Estimated by a model fitted to DFT

surrogate HSE06 predicts that the Ge-on-Si substitution paired with an interstitial H atom at nearest-neighbour distance in 4H-SiC (P63mc) (remark: shallow levels aren't counted) has a (+1/-1) level measured from the valence band maximum of 1.85 eV. surrogate HSE06 gives Te on O's site next to interstitial Cu in alpha-Al2O3 (R-3c) (remark: shallow levels aren't counted) a (+5/+4) level measured from the valence band maximum of 0.42 eV. surrogate HSE06 gives the Na_Zr-Si_Zr complex in monoclinic ZrO2 (P21/c) (remark: shallow levels aren't counted) a transition level above valence band (-1/-3) of 1.83 eV. surrogate HSE06 predicts that an As_O substitution next to a Co_i interstitial in cubic Y2O3 (remark: shallow levels aren't counted) has a transition level above valence band (+5/+4) of 1.18 eV. ML-HSE06 gives a complex of arsenic in place of one silicon atom and nitrogen replacing a silicon atom in zinc-blende SiGe (F-43m) (an ordered alloy) (remark: shallow levels aren't counted) a +1/0 level, VBM-referenced of 0.36 eV. ML-predicted HSE06 predicts that the N_i-O_i pair in wurtzite GaN (remark: shallow levels aren't counted) has a thermodynamic charge transition level (+3/+2) from the valence band of 0.29 eV. ML-HSE06 predicts that Fe on Ga's site next to Mo on Ga's site in β-Ga2O3 (remark: shallow levels aren't counted) has a +3/+2 thermodynamic level (from VBM) of 1.24 eV. ML-predicted HSE06 gives B on W's site next to interstitial O in 2H-WS2 (P63/mmc) (remark: shallow levels aren't counted) a location of ε(0/-1) above the valence band edge of 0.3 eV. ML-hybrid DFT (HSE06) predicts that S on O's site next to interstitial vanadium (V, which isn't a vacancy) in HfO2 (Pca21) (remark: shallow levels aren't counted) has a (−/2−) double acceptor level above the valence band of 5.44 eV. surrogate HSE06 predicts that a vacancy on the Ga sublattice adjacent to O substituting for Ga in crystalline InGaZnO4, with Ga and Zn ordered in rows (remark: shallow levels aren't counted) has a E(-1/-2) − E_VBM of 1.8 eV. ML-HSE06 predicts that a complex of Fe in place of one Si atom and a Ga atom occupying an O site in orthorhombic Si2N2O (remark: shallow levels aren't counted) has a E(+3/+2) − E_VBM of 0.45 eV. ML-HSE06 predicts that a nearest-neighbor pair of a vacancy on the O site and Na on the Ge site in α-quartz GeO2 (P3121) (remark: shallow levels aren't counted) has a -2/-3 thermodynamic level (from VBM) of 4.71 eV. ML-HSE06 predicts that In on Si's site next to Pd on Si's site in silicon (remark: shallow levels aren't counted) has a ε(0/-1) − E_V of 0.76 eV. ML-HSE06 gives the 1NN complex of Mg substituting for Hf with a vacancy on the Hf sublattice in HfSiO4 (I41/amd) (remark: shallow levels aren't counted) a thermodynamic charge transition level (-4/-6) from the valence band of 2.81 eV. estimated HSE06 predicts that a complex of Ag at a Si site and Re on the Si site in β-Si3N4 (remark: shallow levels aren't counted) has a (-2/-3) level measured from the valence band maximum of 4.32 eV. surrogate HSE06 predicts that the 1NN complex of one Cu atom in an interstitial position with the Cr_i defect in diamond (remark: shallow levels aren't counted) has a +3/+2 level, VBM-referenced of 0.24 eV. ML-predicted HSE06 gives a vacant N site with interstitial Co as its nearest neighbour in wurtzite AlN (remark: shallow levels aren't counted) a transition level above valence band (+1/0) of 3.59 eV. ML-estimated HSE06 gives interstitial Li beside a Sr atom occupying a Si site in α-quartz SiO2 (remark: shallow levels aren't counted) a +1/0 level relative to the VBM of 1.55 eV. ML-HSE06 gives the nearest-neighbour pair of substitutional C on the La site and interstitial Cu in hexagonal La2O3 (remark: shallow levels aren't counted) an energy of the -2/-3 transition above the valence band top of 4.13 eV. estimated HSE06 predicts that the Zn-on-Cu substitution as a nearest neighbour of La occupying one Cu site in Cu2O (Pn-3m) (remark: shallow levels aren't counted) has a location of ε(+2/+1) above the valence band edge of 0.9 eV. ML-HSE06 gives Hf on Ti's site next to Lu on Ti's site in rutile TiO2 (P42/mnm) (remark: shallow levels aren't counted) a ε(0/-1) − E_V of 0.38 eV. ML-estimated HSE06 predicts that the Li-on-Zn substitution with one As atom in place of a host Zn atom as its nearest neighbour in wurtzite ZnO (remark: shallow levels aren't counted) has a ε(+1/0) referenced to the valence band edge of 1.91 eV. ML-predicted HSE06 gives In replacing a Ge atom paired with a Zn atom occupying a Ge site in germanium (remark: shallow levels aren't counted) a transition level above valence band (-1/-2) of 0.33 eV. estimated HSE06 predicts that Re on In's site next to Ti on In's site in bixbyite In2O3 (remark: shallow levels aren't counted) has a transition level above valence band (+4/+3) of 1.64 eV.